Surrogate-model predictions

At the surrogate r²SCAN+rVV10 level, the Hf₃Ge₂(111)/Ta₂Si(101) interface shows a work of separation of 3.6 J/m². At the surrogate r²SCAN+rVV10 level, Mo(110) on top of BaO-terminated BaSnO₃(001) (cubic perovskite structure) (remark: this method failed a lab check: a work of adhesion's change between two substrates) shows a work of separation of 1.1 J/m². At the surrogate r²SCAN+rVV10 level, the FePd(001)/CaMoO₄(001) interface (remark: this method failed a lab check: work of separation) shows a work of separation of 2 J/m². At the surrogate r²SCAN+rVV10 level, the Pd₃S(001)/PdHg(101) interface shows a work of separation of 2 J/m². At the surrogate r²SCAN+rVV10 level, R-3 Ba2BiSbO6(11-20) on F-43m ZnTe(110) shows a work of separation of 0.6 J/m². At the surrogate r²SCAN+rVV10 level, the Fe(110)/SrIn₂O₄(001) interface (remark: this method failed a lab check: work of separation) shows a work of separation of 1.8 J/m². At the surrogate r²SCAN+rVV10 level, the NbP(001)/Mo₂GaC(101̄2) interface shows a work of separation of 4.2 J/m². According to surrogate r²SCAN+rVV10, the PrOI(001)/HgCdTe₂(001) [zincblende (100)] interface has a work of separation of 0.2 J/m². According to surrogate r²SCAN+rVV10, Mg(0001) on CaMoO4(001) (scheelite structure) (remark: this method failed a lab check: a work of adhesion's change between two substrates) has a work of separation of 0.8 J/m². At the surrogate r²SCAN+rVV10 level, the YGe(010)/CdTe(100) interface (remark: this method failed a lab check: work of separation) shows a work of separation of 1.1 J/m². At the surrogate r²SCAN+rVV10 level, the NdCd(111)/Nb₄AlC₃(0001) interface shows a work of separation of 3.1 J/m². According to surrogate r²SCAN+rVV10, the SiSe₂(010)/CaCl₂(010) interface has a work of separation of 0.2 J/m². According to surrogate r²SCAN+rVV10, the MoB₂(101̄4)/AgLaOS(001) interface (remark: this method failed a lab check: work of separation) has a work of separation of 1.6 J/m². At the surrogate r²SCAN+rVV10 level, the LiPd(101̄0)/TaN(101̄0) [P6̄m2] interface shows a work of separation of 2.2 J/m². At the surrogate r²SCAN+rVV10 level, the AlP(100)/Cu₂ZnSnSe₄(100) interface shows a work of separation of 1.8 J/m². According to surrogate r²SCAN+rVV10, the CuAu₃(100)/Al(100) interface has a work of separation of 3.5 J/m². According to surrogate r²SCAN+rVV10, the YRh₂(110)/PdSb₂(110) interface has a work of separation of 3.1 J/m². At the surrogate r²SCAN+rVV10 level, P21/c MoO2(10-1) on Imm2 Cu2SnTe3(010) shows a work of separation of 0.3 J/m². At the surrogate r²SCAN+rVV10 level, the Ho(101̄0)/ThNi₂(0001) interface shows a work of separation of 3.7 J/m². According to surrogate r²SCAN+rVV10, the LiGa(111)/Nb₂GaC(0001) interface has a work of separation of 2.5 J/m². According to surrogate r²SCAN+rVV10, the LaRh(001)/Cu(110) interface has a work of separation of 2.7 J/m². At the surrogate r²SCAN+rVV10 level, the cubic GaN(100)/Ca₄Al₆O₁₃(100) interface shows a work of separation of 2.4 J/m². According to surrogate r²SCAN+rVV10, the TbMg(110)/GeF₂(100) interface (remark: this method failed a lab check: work of separation) has a work of separation of 2.5 J/m². According to surrogate r²SCAN+rVV10, the WTe₂(001)/CoPt(100) interface has a work of separation of 1.4 J/m².